Values estimated by a neural network (not simulated directly):

amorphous Zr49La33Hf18 oxide / ML-r2SCAN (remark: a learned potential made the glass) / DC dielectric constant: 23.7
amorphous Ge43As10Sb7Se40 / ML-r2SCAN+rVV10 (remark: a learned potential made the glass) / volumetric mass density: 4.91 g/cm^3
monolayer PtS2 on Ag(100) / ML-r2SCAN+rVV10 with HSE06 band edges (remark: this method failed a lab check) / Schottky barrier to the conduction band: 0.82 eV
cubic CdSe (100) with a TiO2 (112) (I41/amd) overlayer / ML-r2SCAN+rVV10 (remark: this method failed a lab check) / work of separation per unit area: 0.46 J m⁻²
amorphous Ti13As24Se63 / ML-r2SCAN+rVV10 (remark: a learned potential made the glass) / ΔE_form: -0.33 eV/atom
LuCuSe2 [#14] / ML-r2SCAN / G-modulus: 34.1 GPa
SnAs2S6 [R3], at 300 K / ML-r2SCAN / k_L (no isotope scattering): 4.3 W/(m K)
amorphous (Al2O3)0.299(SiO2)0.532(TeO2)0.169 / ML-r2SCAN (remark: a learned potential made the glass) / DC dielectric constant: 6.55
Li4Al3Cr3Sb2O16 [#8] / ML-r2SCAN+U / electron effective mass: 1.70 m₀
Ba8BeSb6 [#148] / ML-r2SCAN+rVV10 / electron effective mass: 0.76 m₀
Gd3Cu6In2 [Im-3m] / ML-r2SCAN / K_0: 83 GPa
CoMg2 [#140] / ML-r2SCAN / K_0: 66 GPa